Machine-learning estimates, not calculations

surrogate r2SCAN+rVV10 run on Pnma Ni3B(001)/P6_222 NbGe2(10-10) interface finished: interfacial work of separation = 4.2 J/m^2